Estimated by a model fitted to DFT

According to estimated HSE06 hybrid DFT, rhenium on the boron site neighboring vanadium in an interstitial position in cubic BN in F-43m, no. 216 has a binding energy (positive if they attract) (Fermi level at the valence band's top) of -2.67 eV.
According to surrogate HSE06 hybrid DFT, the lithium-nitrogen pair (Li_i–N_i) in 2H-WSe2 has a binding energy (positive if they attract) (Li_i(+1) + N_i(+1) → Li_i–N_i(+2)) of -0.05 eV.
According to ML-HSE06 hybrid DFT, the phosphorus-antimony pair (P_N–Sb_Ga) in GaN has a binding energy (positive if they attract) (between neutral defects) of 0.03 eV.
According to ML-estimated HSE06 hybrid DFT, the arsenic-zirconium pair (As_Al–Zr_Al) in AlN has a binding energy (positive if they attract) (As_Al(+2) + Zr_Al(+1) → As_Al–Zr_Al(+3)) of -0.97 eV.
According to ML-predicted HSE06 hybrid DFT, the chlorine-lithium pair (Cl_C–Li_i) in 4H-SiC has a binding energy (positive if they attract) (Cl_C(-1) + Li_i(+1) + e⁻ → Cl_C–Li_i(-1)) of 1.49 eV.
At the estimated HSE06 hybrid DFT level, the carbon-tantalum pair (C_O–Ta_Al) in α-Al2O3 in R-3c, no. 167 shows a binding energy (positive if they attract) (C_O(-1) + Ta_Al(+2) → C_O–Ta_Al(+1)) of 2.26 eV.
According to ML-HSE06 hybrid DFT, the vacancy-copper pair (v_Zr–Cu_i) in monoclinic ZrO2 has a binding energy (positive if they attract) (v_Zr(-4) + Cu_i(+1) → v_Zr–Cu_i(-3)) of 2.79 eV.
At the ML-predicted HSE06 hybrid DFT level, the bismuth-cadmium pair (Bi_Ge–Cd_Ge) in zincblende SiGe (ordered mixed crystal) shows a binding energy (positive if they attract) (Bi_Ge(+1) + Cd_Ge(-2) → Bi_Ge–Cd_Ge(-1)) of 0.61 eV.
According to ML-predicted HSE06 hybrid DFT, the cadmium-gallium pair (Cd_La–Ga_La) in hexagonal La2O3 in P-3m1, no. 164 has a binding energy (positive if they attract) (Fermi level at the conduction band's bottom) of -0.25 eV.
At the surrogate HSE06 hybrid DFT level, the fluorine-magnesium pair (F_O–Mg_Ge) in α-quartz GeO2 in P3121, no. 152 (remark: shallow levels aren't counted) shows a transition level below conduction band (0/-1) of 3.3 eV.
According to ML-estimated HSE06 hybrid DFT, the arsenic-strontium pair (As_Si–Sr_Si) in α-quartz SiO2 in P3221, no. 154 (remark: shallow levels aren't counted) has a transition level above valence band (+1/0) of 1.67 eV.
At the estimated HSE06 hybrid DFT level, the fluorine-cobalt pair (F_O–Co_i) in monoclinic Ga2O3 shows a binding energy (positive if they attract) (Fermi level at mid-gap) of -0.85 eV.